crystal; functional; remark; n-type barrier height [eV]
Ag (100) (Fm-3m)/Ar (111) (Fm-3m) contact; ML-r²SCAN+rVV10 with HSE06 band edges; this method failed a lab check; 3.35
Cu3Sn (100) (Pmmn)/Ga2O3 (100) (C2/m) contact; ML-r²SCAN+rVV10 with HSE06 band edges; this method failed a lab check; 0.47
V3B2 (110) (P4/mbm)/CuAlTe2 (001) (I-42d) contact; ML-r²SCAN+rVV10 with HSE06 band edges; this method failed a lab check; 1.64
Sb2Te (0001) (P-3m1)/Ag3PS4 (010) (Pmn2_1) contact, lattice match 2; ML-r²SCAN+rVV10 with HSE06 band edges; this method failed a lab check; 1.06
Zr5Te4 (110) (I4/m)/Cu3NbSe4 (100) (P-43m) contact; ML-r²SCAN+rVV10 with HSE06 band edges; this method failed a lab check; 0.67
Pm-3m AuZn(110) on P-4m2 HgCdTe2(112) [zincblende (110)]; ML-r²SCAN+rVV10 with HSE06 band edges; this method failed a lab check; -0.23
Sb (0001) (R-3m)/Mg2PN3 (100) (Cmc2_1) contact; ML-r²SCAN+rVV10 with HSE06 band edges; this method failed a lab check; 4.18
PrMg (100) (Pm-3m)/NaN3 (01-12) (R-3m) contact; ML-r²SCAN+rVV10 with HSE06 band edges; "this method failed a lab check; 4f levels left out"; 1.17
Fd-3m TiW(111) [bcc (111)] on P6322 BaAl2O4(0001); ML-r²SCAN+rVV10 with HSE06 band edges; this method failed a lab check; 0.94
Cu (110) (Fm-3m)/TiO2 (110) (P4_2/mnm) contact; ML-r²SCAN+rVV10 with HSE06 band edges; this method failed a lab check; 0.44
PrH2 (110) (Fm-3m)/NaBr (100) (Fm-3m) contact, lattice match 2; ML-r²SCAN+rVV10 with HSE06 band edges; "this method failed a lab check; 4f levels left out"; 0.60
MoB2 (10-14) (R-3m)/BeO (10-10) (P6_3mc) contact; ML-r²SCAN+rVV10 with HSE06 band edges; this method failed a lab check; 5.13